Machine-learning estimates, not calculations

Task: estimate the ML-estimated r2SCAN+rVV10 result for Cd(0001) on a TiO2-terminated SrTiO3(001) substrate (remark: this method failed a lab check: a work of adhesion's change between two substrates).
Answer: work of separation 0.69 J/m²

Task: estimate the ML-estimated r2SCAN+rVV10 result for I4/mmm Mn2Au(103) on Pm-3m HoRh(110).
Answer: work of separation 2.71 J/m²

Task: estimate the ML-estimated r2SCAN+rVV10 result for Cr5B3(101) (I4/mcm) deposited on Fe3O4(110) (Fd-3m).
Answer: work of separation 3.81 J/m²

Q: What does ML-estimated r2SCAN+rVV10 give for RuO2(110) (P42/mnm) deposited on CuAlTe2(001) (I-42d) (remark: this method failed a lab check: work of separation)?
A: The work of separation is 2.03 J/m².